tetragonal YScSi (I4/mmm), (001) facet
functional: ML-r2SCAN
vacuum work function: 2.6 eV

melt-quenched amorphous S-Ge-Si (29 at.% Ge and 11 at.% Si, balance S)
functional: ML-HSE06
remark: a learned potential made the glass
estimated band gap excluding tail states: 2.8 eV

rhombohedral Cr<sub>3</sub>Cu<sub>12</sub>Ge<sub>3</sub>BiO<sub>18</sub> (R-3), (0001) facet
functional: ML-r2SCAN
surface energy σ: 0.7 J/m2

trigonal LaAgZnAs<sub>2</sub> (P3m1), (10-12) facet
functional: ML-r2SCAN+rVV10
surface energy σ: 0.7 J/m2

BaCo2(PO4)2 (R-3), at 300 K
functional: ML-r2SCAN+U
isotopically pure lattice thermal conductivity: 4 W/mK

ZnAlON (Pmc21), Ti on Al's site
functional: ML-HSE06
remark: further charges may be stable
trap level E<sub>t</sub> − E<sub>v</sub> (+1/0): 3.1 eV

W(110)/V-terminated V<sub>3</sub>Si(111) stack
functional: ML-r2SCAN+rVV10
remark: this method failed a lab check
ideal work of separation: 4.9 J/m2

melt-quenched amorphous aluminum sodium oxide (Na/(Al+Na) = 0.41)
functional: ML-r2SCAN
remark: a learned potential made the glass
low-frequency dielectric constant: 7.4